ML-r2SCAN+rVV10 with HSE06 band edges gives a Na₂S₅(110) (Pnma)/MgMoO₄(010) (C2/m) junction a valence offset (film less substrate) of 2.6 eV. ML-r2SCAN+rVV10 gives 1L-GaSe in contact with Ca₂N a unrelaxed work of separation of 1.5 J/m². ML-r2SCANh gives Mg2ZnCdSi4As8 [P-4m2] (remark: without LO-TO splitting) a top optical phonon of 421 cm-1. ML-r²SCAN gives Sr₃PrPd₂₀ [P2₁/m, #11] a plasma energy in r2SCAN of 2.9 eV.